Surrogate-model predictions

| Compound | Method | Work of separation [J/m²] |
|---|---|---|
| Hf(10-11) on top of Cu2GeTe3(121) | ML-estimated r²SCAN+rVV10 | 2.86 |